Approximate values: calculated results with some random noise added.

Method: approximate HSE; property: binding energy for (Ga_Si–S_O)⁻¹ from Ga_Si⁻¹ + S_O⁰ (positive if bound); structure: a sulfur–gallium defect pair (S_O–Ga_Si) in α-quartz silicon(IV) oxide (P3₂21); value: 0.73 eV.
With exchange and correlation described by approximate r²SCAN, the binding energy for (As_Si–Fᵢ)⁺² from As_Si⁺¹ + Fᵢ⁺¹ (positive if bound) for a fluorine–arsenic defect pair (Fᵢ–As_Si) in 4H-carborundum is -0.41 eV.
Question: For a fluorine–yttrium defect pair (Fᵢ–Y_Hf) in monoclinic hafnium(IV) oxide (P2₁/c) (remark: Y_Hf–F_i(+1) can rearrange into a lower defect; Y_Hf–F_i(+1) is lower with its parts further apart; the host may rearrange around Y_Hf–F_i(+1); a lower state of Y_Hf–F_i(+1) may be missing; Y_Hf–F_i can rearrange into a lower defect; F_i(+1) can rearrange into a lower defect; F_i can rearrange into a lower defect), what is the binding energy for (Y_Hf–Fᵢ)⁺¹ from Y_Hf⁰ + Fᵢ⁺¹ (positive if bound) in approximate HSE? Answer: 0.82 eV.
The approximate PBE0 functional places the binding energy for (Zn_Ga–Gaᵢ)⁺² from Zn_Ga⁻¹ + Gaᵢ⁺³ (positive if bound) for a gallium–zinc defect pair (Gaᵢ–Zn_Ga) in β-gallium sesquioxide at about 2.51 eV.
Within approximate HSE, the binding energy for E_F at midgap (positive if bound) for a silicon–aluminum defect pair (Si_Ga–Al_Ga) in indium gallium zinc oxide (P2/m, long-range-ordered alloy) comes to about -0.22 eV.
The approximate HSE result for the binding energy for (Al_Hf–Sc_Hf)⁻² from Al_Hf⁻¹ + Sc_Hf⁻¹ (positive if bound) of Al on Hf's site next to Sc on Hf's site in monoclinic HfO2 (P21/c) is about 0.07 eV.
With the approximate HSE functional, the binding energy for Fermi level at the host's own trapped hole's level (positive if bound) for a silicon–calcium defect pair (Si_Y–Ca_Y) in C-type yttrium sesquioxide (remark: the host may rearrange around Ca_Y–Si_Y(+2); the host may rearrange around Ca_Y(+1)) works out to 0.54 eV.
The approximate PBE0 prediction for the binding energy for (C_O–Si_Al)⁻³ from C_O⁻² + Si_Al⁻¹ (positive if bound) of C on O's site next to Si on Al's site in alpha-Al2O3 (R-3c) is about 1.0 eV.
